Predictions of a model fitted to DFT:

Formula & Space group & System & Functional & Remark & Result \\
\hline
Ag$_2$BeSnS$_4$ & I-4, No. 82 & Bi dopant on a S site, in the growth limit that most favours this defect & ML-r²SCAN with HSE06 band edges & further charges may be stable & formation energy with Fermi level in mid gap 2.39 eV \\
LiMn4Ni3W2O14 & P21 & (10-1) surface, from the bulk band edges & ML-hybrid DFT (HSE06) & - & ionization potential 5.72 eV \\
β-(Al$_x$Ga$_{1-x}$)$_2$O$_3$ (x = 0.625)/β-Al$_x$In$_{1-x}$GaO$_3$ (x = 0.75) heterostructure on β-Al$_{0.25}$Ga$_{1.75}$O$_3$(−201) & - & - & an ML model of a dielectric-dependent hybrid + SOC & this method failed a lab check & electron barrier from the first layer into the second -0.54 eV \\
Ag$_2$Cr$_2$SbS$_6$ (010) & C2/m, No. 12 & - & ML-RPBE & - & adsorption energy of H by RPBE 0.02 eV \\
a-Sn$_{0.79}$P$_{0.12}$Al$_{0.09}$O$_{2.015}$ & - & - & ML-r²SCAN+rVV10 & a learned potential made the glass & density 5.81 g/cm³ \\
crystalline Ti on top of amorphous ZrO$_2$, interfacial oxygen 7 nm⁻² & - & - & ML-DFT (r2SCAN) & a learned potential made the glass; this method failed a lab check & effective work function 3.60 eV \\
MgFeNiGeSe$_2$ & C2/m, No. 12 & - & ML-DFT-PBEsol & - & bulk modulus 73 GPa \\
Al$_2$GeNbN$_4$ & Cmmm, No. 65 & - & ML-DFT (r2SCAN) & - & formation energy -0.87 eV per atom \\
CaAuAl$_2$ & Cmcm, No. 63 & - & ML-DFT (r2SCAN) & - & formation energy -0.63 eV per atom \\
Y$_3$CuTe$_5$ & Cm, No. 8 & vacancy on the Te sublattice & ML-r²SCAN+rVV10 with HSE06 band edges & further charges may be stable & transition level above valence band (0/-1) 1.07 eV \\
Sr$_2$Ag$_2$In & C2/m, No. 12 & - & ML-DFT (r2SCAN) & - & formation energy -0.35 eV per atom \\
Si$_{1-x}$Ge$_x$ (x = 0.40625)/Cd$_x$Mg$_{1-x}$S (x = 0.25) heterostructure on Si$_{0.75}$Ge$_{0.25}$(001) & - & - & ML-HSE06 + SOC & this method failed a lab check & hole barrier from the first layer into the second 2.14 eV \\
a-Ti$_{0.56}$Pb$_{0.44}$O$_{1.56}$ & - & - & ML-r²SCAN with HSE06's shift & a learned potential made the glass; this method failed a lab check & estimated Tauc gap 3.54 eV \\
amorphous SiO$_2$/HfO$_2$ with a mixed-oxide dipole layer (75% Zr, 25% Li) & - & - & ML-DFT (r2SCAN) & a learned potential made the glass; this method failed a lab check; the HfO2 is largely crystalline & threshold shift -0.362 V \\
Be$_2$TiN$_2$ & P-3m1, No. 164 & neutral vacancy on the Ti sublattice, Ti-rich chemical potentials & ML-DFT (r2SCAN) & - & formation energy 2.47 eV \\
Zn$_x$Cd$_{1-x}$Se (x = 0.5)/In$_{0.125}$Ga$_{0.875}$As$_{0.125}$Sb$_{0.875}$ heterostructure on AlAs$_{0.4375}$Sb$_{0.5625}$(110) & - & - & ML-HSE06 + SOC & this method failed a lab check & electron barrier from the first layer into the second 0.47 eV \\
MgTiSn$_3$O$_9$ (201) & P4/mbm, No. 127 & - & ML-DFT (r2SCAN) & - & surface energy 1.43 J/m² \\
amorphous Ge47In16Te37 & - & - & ML-DFT (r2SCAN) & a learned potential made the glass & static dielectric constant 29.6 \\
monoclinic HfS$_3$(001)/cubic Ca$_3$BiN(110) & - & - & ML-r²SCAN+rVV10 & this method failed a lab check & work of separation 0.87 J/m² \\
AuSe4Ir2Br2 & P-1 & (100) surface & ML-r²SCAN+rVV10 & - & work function 5.94 eV \\
Fe$_2$CoAs & F-43m, No. 216 & interstitial Co ($\mathrm{Co_{i}}$) diffusion, path: the easiest & ML-r²SCAN on a learned potential's paths & - & migration barrier 0.47 eV \\
hexagonal NbGe$_2$(10-10)/hexagonal Pt$_2$B(10-10) & - & - & ML-r²SCAN+rVV10 & this method failed a lab check & work of separation 3.24 J/m² \\
La$_4$AgZn$_3$ (110) & P4/mmm, No. 123 & - & ML-DFT (r2SCAN) & - & surface energy 0.89 J/m² \\
Ba$_2$AlZn$_2$In$_4$Ag (10-11) & R3m, No. 160 & - & ML-BEEF-vdW, on RPBE's structures & - & adsorption energy of H by BEEF-vdW -0.07 eV \\
a-SiO2-Al2O3-MgO-Ta2O5 (molar ratio 45:20:30:5) & - & - & an ML model of a learned potential & - & density 3.14 g/cm³ \\
HfSc$_{12}$Al$_3$ & P4/mmm, No. 123 & - & ML-DFT (r2SCAN) & - & shear modulus 41.1 GPa \\
Sc & R-3m, No. 166 & dilute limit of La doping & ML-r²SCAN+rVV10 & - & heat of solution from its element 0.63 eV \\
Ti$_9$SiTc$_{14}$Os$_3$W$_7$ (11-22) & P312, No. 149 & - & ML-DFT (r2SCAN) & - & surface energy 3.30 J/m² \\
ZnAuCrS$_4$ & I-4, No. 82 & - & ML-r²SCAN+rVV10 & - & bulk modulus 54 GPa \\
Y$_2$Co$_2$Se$_5$ & P2$_1$, No. 4 & - & ML-hybrid DFT (HSE06) & - & estimated band gap 1.64 eV \\
Mo(110)/single-layer MoSi$_2$N$_4$ junction & - & - & ML-r²SCAN+rVV10 with HSE06 band edges & this method failed a lab check & electron barrier -0.05 eV \\
In$_{0.4375}$Al$_{0.375}$Ga$_{0.1875}$Sb/InP heterostructure on In$_{0.9375}$Ga$_{0.0625}$P(001) & - & - & ML-HSE06 + SOC & this method failed a lab check & hole barrier from the first layer into the second 1.32 eV \\